- Ba₁₆BiP₇O₂₄N₈ (Cm, no. 8): ML-DFT (r2SCAN) binding energy of the electron polaron 237 meV
- Rb₃InBr₁₂F₄ (I-4, no. 82): ML-r2SCAN+rVV10 and r2SCAN binding energy of the electron polaron 86 meV
- SrCa3Se2S2 (P21212): ML-r2SCAN+rVV10 and r2SCAN binding energy of the electron polaron 60 meV
- CaAuScS3 (Cmcm): ML-DFT (r2SCAN) binding energy of the electron polaron 64 meV
- Sr₂TaNbO₇ (C2/m, no. 12): ML-DFT (r2SCAN) binding energy of the electron polaron 233 meV
- K₂In₂As₃ (C2/m, no. 12): ML-r2SCAN+rVV10 and r2SCAN binding energy of the electron polaron 10 meV
- CaThO₃ (P-1, no. 2): ML-DFT (r2SCAN) binding energy of the electron polaron 187 meV
- MgSc₂O₄ (Imma, no. 74): ML-DFT (r2SCAN) binding energy of the electron polaron 230 meV